Estimates, from a fitted model

# ML-estimated bulk modulus [GPa]; ML-estimated Debye temperature [K]; ML-estimated volume per atom [Å³]
Ba₂YCu₂.₁Co₀.₉O₆.₈₅: 110 383 13.68
ZnV₃: 150 386 14.00
Na₂AgP: 32 259 21.9
Nb₂InN: 180 368 15.11
N0.3Si0.7: 110 677 14.16
YbSeCl: 34 192 26.5
Sc₄AlAg₃Te₉: 43 186 27.5
Nb₄CrSe₈: 80 282 20.1
Fe2P3: 170 697 12.58
Ce0.91Sm0.09O1.925: 200 448 13.45
YSn2O2F3: 42 267 16.56
ScMo2: 170 352 17.98
ScGaO2: 120 464 12.89
Mg(BF₄)₂: 20 366 12.09
Sr₂NiSeO₆: 130 390 11.95
Lu₂Se₃O₉: 33 238 15.16
Nb₂Tl₃Zn₄Re₃O₂₁: 41 237 15.97
SrPd₃S₄: 100 281 19.01
YI2: 22 147 35.5
Nd₃Ir₀.₉₈Pb₀.₀₂O₇: 150 380 13.74
CaTm₂PtO₆ (P2₁/c): 160 392 12.26
Mg₄Cd₃Te₇: 39 173 33.1
Mo3Rh2N: 340 419 12.99
Pd₂SO₆: 49 276 12.72